ML estimates for real and hypothetical materials (not first-principles results)

Within ML-r2SCAN+rVV10 and r2SCAN, SrSe2S [P-42_1m, No. 113] is found to have a maximum thickness-shear electromechanical coupling coefficient k² of 3 %.

Within ML-r2SCAN and HSE06, wurtz-kesterite Li2CoSnS4 is found to have a maximum thickness-shear electromechanical coupling coefficient k² of 2 %.

Within ML-DFT-r2SCAN, Ba2GeTiO6 [Cmc21] is found to have a maximum thickness-shear electromechanical coupling coefficient k² of 5 %.

Mg3BeS4 [R3m, No. 160] was studied in ML-r2SCAN and HSE06, where its maximum thickness-shear electromechanical coupling coefficient k² equals 3 %.

Within ML-r2SCAN+rVV10 and r2SCAN, SnGe2C2Se6 [Cc, No. 9] is found to have a maximum thickness-shear electromechanical coupling coefficient k² of 4 %.

BaMg2Al2N4 [Cm, No. 8] was studied in ML-DFT-r2SCAN, where its maximum thickness-shear electromechanical coupling coefficient k² equals 0 %.

AgTaWO6 [P4_2nm, No. 102] was studied in ML-r2SCAN+U and HSE06, where its maximum thickness-shear electromechanical coupling coefficient k² equals 4 %.

Sr2ScAlS5 [Cmc2_1, No. 36] was studied in ML-DFT-r2SCAN, where its maximum thickness-shear electromechanical coupling coefficient k² equals 1 %.